# Neural-network predictions for possibly hypothetical materials (not simulated directly)

[ML-DFT-r2SCAN] Cs3Mg8Nb3O18 (P2_1/c, #14): E_f = -2.71 eV atom⁻¹
[ML-r²SCAN with HSE06 band edges] film of Nb2Se on N-terminated diamond(110) (remark: this method failed a lab check): electron injection barrier = 2.50 eV
[ML-DFT-r2SCAN] InAlN2 (Pc, #7), (010)-oriented surface, from the bulk band edges: E_vac − E_VBM = 5.67 eV
[ML-r²SCAN with HSE06's shift] non-crystalline (HfO2)0.802(Ta2O5)0.108(Lu2O3)0.09 (remark: a learned potential made the glass; this method failed a lab check): predicted Tauc band gap = 5.05 eV